Estimated by a model fitted to DFT

When orthorhombic Sb2Se3 (100) on top of orthorhombic CaZrO3 (010) is calculated with surrogate r2SCAN+rVV10, the interface separation energy is 0.46 J/m2.